Machine-learning estimates, not calculations

estimated r2SCAN+rVV10 run on tetragonal FePt(001)/orthorhombic CuSe2(101) finished: interface separation energy = 3.3 J/m²
estimated r2SCAN+rVV10 run on rhombohedral Ni3C(01-12)/hexagonal WB2(0001) finished: interface separation energy = 5.25 J/m²
estimated r2SCAN+rVV10 run on tetragonal WSi2(110)/cubic GaSb(111)B (remark: this method failed a lab check: work of separation) finished: interface separation energy = 2.01 J/m²
estimated r2SCAN+rVV10 run on Fm-3m ThSe(100) on Pm-3m NiAl(110) finished: interface separation energy = 2.1 J/m²
estimated r2SCAN+rVV10 run on cubic HoMg(110)/cubic La2Hf2O7(110) (remark: this method failed a lab check: work of separation) finished: interface separation energy = 1.12 J/m²
estimated r2SCAN+rVV10 run on Tl(0001)/B-ended VB2(0001) interface (remark: this method has passed no lab check, and failed one on pairs that react) finished: work of interfacial separation per unit area = 1.58 J/m²
estimated r2SCAN+rVV10 run on orthorhombic ZrGe2(001)/cubic Cs2TeBr6(100) (remark: this method failed a lab check: work of separation) finished: interface separation energy = 0.37 J/m²
estimated r2SCAN+rVV10 run on Y(0001) on LaScO3(100) (orthorhombic perovskite structure) (remark: this method failed a lab check: a work of adhesion's change between two substrates) finished: work of interfacial separation per unit area = 1.98 J/m²
estimated r2SCAN+rVV10 run on cubic V3Sb(111)/tetragonal Ni2B(110) finished: interface separation energy = 5.23 J/m²
estimated r2SCAN+rVV10 run on P63/mcm Hf5Si3(0001) on Pnma Pt3Ge2(101) finished: interface separation energy = 4.18 J/m²
estimated r2SCAN+rVV10 run on tetragonal K2UO4(001)/trigonal Li2CeN2(0001) finished: interface separation energy = 0.72 J/m²
estimated r2SCAN+rVV10 run on rhombohedral CaCO3(0001)/hexagonal Na3As(0001) finished: interface separation energy = 0.76 J/m²